Neither calculated nor measured, every value below is a machine-learned model's estimate of what the named method would find. Some random noise has been added.

What does surrogate hybrid DFT (HSE06) give for the E$_b$ (energy cost of separating the pair) for neutral defects of the vacancy-Cr pair (VIn–CrIn) in CuAu-I ordered InGaAs$_2$ (P$\bar{4}$m2, No. 115, ordered alloy phase)? 0.4 eV.
In this work, the interfacial segregation energy (energy at the preferred interface site, taking the semiconductor interior as zero) for an interstitial titanium atom at the interface between Zr$_{5}$Ge$_{3}$ (Mn5Si3 type) and SiGe (110) (remark: an idealized interface) at the surrogate DFT (r2SCAN) level is -2.0 eV.
Surrogate r2SCAN+rVV10 puts the relaxed separation energy per unit area for a layer of Co (0001) on a substrate of N-ended MoN (11-20) (δ-MoN structure) with boron at a dose of 1.2e15 cm^-2 sandwiched between them (remark: this method has passed no lab check, and failed one on pairs that react) at 2.5 J/m2.
Surrogate DFT (r2SCAN) relaxed work of separation (cost per unit area of detaching the film, with the impurity on the more favourable face) for In$_{2}$O$_{3}$ (110) (bixbyite structure) covered first with 0.17 ML of carbon and then with CuPd (110) (remark: not checked against measurements): 1.2 J/m2.
Turning to sulfur substituting for Si at the plane of contact between LaZn (relaxed from COD 9008827) and Si (100) (remark: an idealized interface), the surrogate DFT (r2SCAN) segregation energy (minimum dopant energy over interface sites minus its energy within the semiconductor) amounts to -4.1 eV.
